ML-r²SCAN+U gives Ni2Pt4O11 in P1, No. 1 a largest atom-resolved magnetic moment of 1.7 μB.
ML-r²SCAN with HSE06's shift gives glassy Al0.82Zr0.15La0.03O1.58 (remark: a learned potential made the glass; this method failed a lab check) a refractive index (633 nm) of 1.78.